# Neural-network predictions for real and hypothetical materials (not simulated directly)

Within ML-r2SCAN, B2 Co5 Cu1 Sc2 (P4/mbm, tetragonal) is found to have a mean linear thermal expansion at 300 K of 11 ppm/K. Br1 H1 O1 Sn1 (P-42_1c, tetragonal) was studied in ML-r²SCAN+rVV10, where its energy of formation equals -1.1 eV per atom. Within ML-r²SCAN+rVV10, glassy GeTeSe (atomic ratio Ge:Te:Se = 35:40:25) (remark: a learned potential made the glass) is found to have a formation energy of 0.0 eV/atom. Within ML-r²SCAN+rVV10 with HSE06 band edges, tetragonal MoO2(001)/WO3(001) (remark: this method failed a lab check) is found to have an electron barrier of -0.7 eV. Ca5 In2 P6 (C2/c, monoclinic) was studied in ML-r²SCAN+rVV10, where its predicted band gap equals 1.0 eV. Within ML-r2SCAN, the (100) surface of O6 Se2 Si1 (P2_1/c, monoclinic) is found to have an ionization potential of 8.1 eV. Ta2Co/c-BN(110) was studied in ML-r2SCAN, where its interface energy equals 3.7 J/m². Within ML-r²SCAN+rVV10, glassy Te22.2Nb9.5O68.3 (remark: a learned potential made the glass) is found to have a formation energy of -1.7 eV/atom.